According to ML-r²SCAN+rVV10, K2GeSnIBrCl4(-112) [#2] has an IP of 5.54 eV.